Estimated by a model fitted to DFT

Within ML-estimated HSE06, interstitial Cu next to interstitial Ni in monoclinic HfO2 is found to have a pair binding energy (Cu_i(+1) + Ni_i(0) → Cu_i–Ni_i(+1)) of 0.43 eV.